formula & space group & case & theory & estimated surface band gap [eV] \\
\hline
(01$\bar{1}$2)-oriented AlScO$_{3}$ surface & R$\bar{3}$ & - & ML-r²SCAN & 4.26 \\
SrTiV2O8 & P-3m1 & (10-12) surface & ML-r²SCAN & 2.32 \\
(101)-oriented FeCsSe$_{2}$ surface & C2/c & - & ML-r2SCAN+rVV10 & 1.14 \\
SrHfN2 & R-3m & (10-17) surface & ML-r²SCAN & 0.58 \\
(100)-oriented AlLaO$_{3}$ surface & Pm$\bar{3}$m & - & ML-r²SCAN & 3.36 \\
(110)-oriented MoVSr$_{2}$O$_{6}$ surface & P$\bar{1}$ & - & ML-r2SCAN+U & 0.57 \\
Mg3SeO2 & Immm & (010) surface & ML-r²SCAN & 2.33 \\
Li2Te & Fm-3m & (110) surface & ML-r2SCAN+rVV10 & 2.91 \\
(100)-oriented V$_{10}$Gd$_{2}$Ca$_{2}$BaTe$_{4}$O$_{14}$ surface & Pnma & - & ML-r²SCAN & 0.27 \\
(100)-oriented SnCrAlO$_{6}$ surface & P4$_{2}$nm & - & ML-r²SCAN & 0.00 \\
(11$\bar{2}$0)-oriented YHgNSe surface & R3m & - & ML-r2SCAN+rVV10 & 1.02 \\
(100)-oriented W$_{2}$Sc$_{2}$GdLaO$_{12}$ surface & P1 & - & ML-r²SCAN & 3.23 \\
(110)-oriented RuCrAlO$_{6}$ surface & P4$_{2}$nm & - & ML-r2SCAN+U & 0.08 \\
(010)-oriented Mg$_{2}$SiS$_{4}$ surface & P2$_{1}$/c & - & ML-r2SCAN+rVV10 & 3.29 \\
YZnOSe & P4/nmm & (100) surface & ML-r²SCAN & 1.01 \\
(110)-oriented CdHg$_{2}$Te$_{3}$ surface & Cmc2$_{1}$ & - & ML-r2SCAN+rVV10 & 0.16 \\
(11$\bar{2}$0)-oriented PtRbCsH$_{2}$ surface & R3m & - & ML-r²SCAN & 2.19 \\
(10$\bar{1}$0)-oriented Al$_{2}$S$_{3}$ surface & P6$_{1}$ & - & ML-r²SCAN & 2.86 \\
(100)-oriented Ga$_{2}$SiO$_{5}$ surface & P$\bar{1}$ & - & ML-r²SCAN & 3.55 \\
CsSeON & Pnma & (010) surface & ML-r2SCAN+rVV10 & 3.49 \\
(0001)-oriented BaSiV$_{2}$O$_{8}$ surface & P$\bar{3}$m1 & - & ML-r²SCAN & 3.29 \\
(001)-oriented orthorhombic RhLaO$_{3}$ surface & - & - & ML-r²SCAN & 0.47 \\
(20$\bar{2}$5)-oriented CaZrB$_{2}$O$_{6}$ surface & R$\bar{3}$c & - & ML-r²SCAN & 4.47 \\
(102)-oriented Zn$_{2}$CdMgS$_{4}$ surface & I$\bar{4}$2m & - & ML-r2SCAN+rVV10 & 2.63 \\